Machine-learning estimates, not calculations

Formula & Theory & Remark & Ideal work of separation [J/m2] \\
\hline
ζ-Fe2N-type W$_{2}$C(101)/γ-KNO$_{3}$(11$\bar{2}$0) stack & ML-estimated r²SCAN+rVV10 & this method failed a lab check: work of separation & 1.4 \\